Values estimated by a neural network for possibly hypothetical materials.

amorphous Ag13As36Se51 by ML-r2SCAN+rVV10 (remark: a learned potential made the glass) → ΔE_f -0.01 eV atom⁻¹
Al₆CrIn₂Ge₂O₁₇ [P6₃/mmc] by ML-HSE06 → ion-clamped dielectric constant 3.17